Cu3GeO5 (P2/m), (10-2) surface, from the bulk band edges / ML-HSE06 / electron affinity (EA) 4.37 eV
K3BP2 (C2/c), (110) surface, from the bulk band edges / ML-r2SCAN+rVV10 / electron affinity (EA) 1.19 eV
InNaP (10$\bar{1}$) surface (C2/m), from the bulk band edges / ML-HSE06 / electron affinity (EA) 2.63 eV
Ra3Sn2O7 (I4/mmm), (100) surface, from the bulk band edges / ML-HSE06 / electron affinity (EA) 2.02 eV
O$_{3}$Rb$_{2}$Ti (011) surface (P2$_{1}$2$_{1}$2$_{1}$), from the bulk band edges / ML-r2SCAN / electron affinity (EA) -0.09 eV
CoLi$_{2}$S$_{4}$Sn (001) surface (I$\bar{4}$2m), from the bulk band edges / ML-r2SCAN / electron affinity (EA) 3.55 eV
Nb$_{2}$O$_{10}$Sr$_{5}$ (110) surface (Cmc2$_{1}$), from the bulk band edges / ML-r2SCAN / electron affinity (EA) 1.40 eV
CuF$_{2}$O$_{6}$S$_{2}$ (10$\bar{1}$) surface (P$\bar{1}$), from the bulk band edges / ML-HSE06 / electron affinity (EA) 5.74 eV
SiSr$_{2}$ (101) surface (Pnma), from the bulk band edges / ML-r2SCAN / electron affinity (EA) 2.18 eV
Mg2SnO4 (C2/m), (20-1) surface, from the bulk band edges / ML-r2SCAN / electron affinity (EA) 3.53 eV
Ba$_{2}$O$_{6}$SnW (110) surface (Fm$\bar{3}$m), from the bulk band edges / ML-r2SCAN+U / electron affinity (EA) 2.69 eV
C$_{11}$H$_{12}$N$_{2}$O$_{3}$S (111) surface (P$\bar{1}$), from the bulk band edges / ML-HSE06 / electron affinity (EA) 2.73 eV
BTe2 (C2/m), (31-1) surface, from the bulk band edges / ML-r2SCAN+rVV10 / electron affinity (EA) 4.10 eV
Cr$_{2}$Na$_{2}$O$_{7}$ (10$\bar{1}$) surface (P$\bar{1}$), from the bulk band edges / ML-HSE06 / electron affinity (EA) 4.68 eV
Sr2GdVO6 (P21/c), (001) surface, from the bulk band edges / ML-HSE06 / electron affinity (EA) 2.26 eV
As$_{4}$Ga$_{2}$GeZn (001) surface (I$\bar{4}$2m), from the bulk band edges / ML-HSE06 / electron affinity (EA) 3.89 eV
O$_{5}$Sr$_{2}$Ta (001) surface (Pnma), from the bulk band edges / ML-HSE06 / electron affinity (EA) 3.43 eV
CdP$_{2}$ (103) surface (P4$_{3}$2$_{1}$2), from the bulk band edges / ML-HSE06 / electron affinity (EA) 3.36 eV
CoFeGeSbTa$_{2}$ (110) surface (I2$_{1}$2$_{1}$2$_{1}$), from the bulk band edges / ML-r2SCAN / electron affinity (EA) 3.47 eV
TiOI (Pmmn), (001) surface, from the bulk band edges / ML-HSE06 / electron affinity (EA) 3.88 eV
Ca$_{3}$N$_{6}$TiZr$_{2}$ (11$\bar{1}$) surface (C2/m), from the bulk band edges / ML-r2SCAN / electron affinity (EA) 2.64 eV
BeCdSe$_{2}$ (010) surface (Pmn2$_{1}$), from the bulk band edges / ML-r2SCAN+rVV10 / electron affinity (EA) 3.76 eV
Y3Nb2GaO11 (P2/c), (11-1) surface, from the bulk band edges / ML-r2SCAN / electron affinity (EA) 3.26 eV
Cu$_{3}$Lu$_{3}$Sb$_{4}$ (110) surface (I$\bar{4}$3d), from the bulk band edges / ML-HSE06 / electron affinity (EA) 3.99 eV